ML estimates for known or invented materials (not first-principles results)

Within ML-DFT (r2SCAN), YOsP (space group P-62m) is found to have a universal anisotropy factor AU of 0.11.
InNbO2Cl2 (space group P4mm) was studied in ML-DFT (r2SCAN), where its me* (DOS) equals 2.0 mₑ.
Zr2O (space group P312) was studied in ML-DFT (r2SCAN), where its C11 equals 275 GPa.
Within ML-DFT (r2SCAN), HfAgSn (space group P-6m2) is found to have a smallest principal value of unscreened ħω_p of 2.5 eV.